About these data: all values are estimated by a machine-learned model of the named method and are neither calculated nor measured. Some random noise has been added.

Based on surrogate r2SCAN, the relaxed work of separation (impurity left on the energetically preferred surface) for Tl(0001) on antifluorite-type Na2O(111) with 1.4e15 atoms/cm² of S where the two meet (remark: not checked against measurements) is estimated at about 0.4 J/m².
[surrogate HSE06] The total neutral-cluster binding energy for a single Se3BeV defect in Ge (Fd-3m) is 7.2 eV.
Evaluating the dopant segregation energy (positive if the dopant prefers the semiconductor interior to every interface site) for SrGe on Si(110) with a single Sc interstitial at the interface (remark: an idealized interface) with surrogate r2SCAN gives -1.9 eV.
With surrogate HSE06, the sequential binding energy (energy with which the preformed neutral cluster holds one further neutral interstitial) for one H atom in an interstitial position bound to a vacancy whose nearest neighbours include four N in Ge (Fd-3m) is 2.2 eV.
If you need the best-site segregation energy for the Sn-on-Si substitution at the interface between Pb (fcc) and Si(111) (remark: an idealized interface), surrogate r2SCAN gives -0.7 eV.
If you need the binding energy (drop in energy from two distant neutral defects to one neutral pair) for substitutional Ru on the Ge site adjacent to Br occupying one Ge site in SiGe (F-43m), surrogate HSE06 gives 1.6 eV.
Within surrogate r2SCAN, the segregation energy (minimum dopant energy over interface sites minus its energy within the semiconductor) for an interface between WB2 and Si(111) containing one Cl atom in an interstitial position (remark: an idealized interface) comes to -3.0 eV.
The work of adhesion (energy per area to part the interface into relaxed surfaces, leaving the impurity where the energy is lower) that surrogate r2SCAN assigns to W(110) bonded to CaZrO3(001) (orthorhombic perovskite structure) with 1/4 ML of O in between (remark: not checked against measurements) is 1.7 J/m².
Surrogate r2SCAN+rVV10 relaxed adhesion energy (work per area to split the interface, minimized over which surface keeps the impurity) for HfO2(001) (baddeleyite structure) covered first with an amount of N equivalent to 0.95 ML and then with Ta(110) (remark: this method failed a lab check: a work of adhesion's change between two substrates): about 1.3 J/m2.
In the surrogate HSE06 description of an extra F atom between lattice sites in the first coordination shell of W at an interstitial site in AlAs (F-43m) (remark: all defects neutral), the defect-defect binding energy is about 1.5 eV.
Next is the nearest-neighbour pair of Ge on the Sn sublattice and vanadium at an interstitial site in litharge-type SnO, where surrogate HSE06 puts the neutral binding energy (referenced to the two isolated neutral defects, positive if pairing is favoured) at -0.7 eV.
The table lists the surrogate r2SCAN energy of segregation (dopant at the optimal interface site minus dopant in the semiconductor) for V5Si3 on SiGe(110) with substitutional Sn at the interface (remark: an idealized interface) as about -0.1 eV.
